ML-HSE06 gives Cu1 S5 Sm2 Sn1 (space group #36) (remark: 4f levels left out) a predicted band gap of 0.00 eV.